Machine-learning estimates, not calculations

crystal	method	work of interfacial separation [J/m²]
P21/c NdSe2(100) on Fd-3m Ge(100)	surrogate r²SCAN+rVV10	0.86